Learned estimates of DFT results for known or invented materials (not simulated directly)

[ML-r²SCAN+rVV10] tetragonal BaLi2S4Si [I-42m]: effective mass of holes = 1.05 m0
[ML-HSE06+SOC] MgS0.9375Te0.0625/Zn0.8125Cd0.1875Se0.6875Te0.3125 on ZnSe(001) (remark: this method failed a lab check): valence band step from Zn0.8125Cd0.1875Se0.6875Te0.3125 to MgS0.9375Te0.0625 = -1.43 eV
[ML-r²SCAN+rVV10] KRb5Br6 [C2/m]: E_form = -2.00 eV atom⁻¹
[ML-r²SCAN] tetragonal Ir2LaV2 [I4/mmm], (001) slab: surface formation energy = 1.64 J/m2
[ML-r²SCAN+rVV10 with HSE06 band edges] Cmcm FeAl6(001) on F-43m NbRuSb(100), fit 3 (remark: this method failed a lab check): electron injection barrier = 0.19 eV
[ML-r²SCAN+rVV10] tetragonal CdSnAs2(101)/cubic CdSe(110) (remark: this method failed a lab check): work of separation per unit area = 0.61 J/m2
[ML-r²SCAN] cubic Cu4In5Sr5Zn6 [Fm-3m]: plasma frequency = 2.88 eV
[ML-r²SCAN+rVV10 with HSE06 band edges] tetragonal Na2HgO2(001) with a tetragonal TiAl3(001) overlayer (remark: this method failed a lab check): electron injection barrier = 0.99 eV
[ML-HSE06] a-Si0.82Mg0.18O0.968N0.568 (remark: a learned potential made the glass): estimated gap with tail states = 4.43 eV
[ML-r²SCAN on a learned potential's paths] tetragonal BaC2Rh2 [I4/mmm], C_i migration, path: the easiest: barrier height for migration = 1.46 eV
[ML-r²SCAN] ScTiZn2 [P-3m1]: plasma frequency = 2.48 eV
[ML-r²SCAN+rVV10] monoclinic In4O5W [P21/c]: estimated VBM–CBM gap = 0.00 eV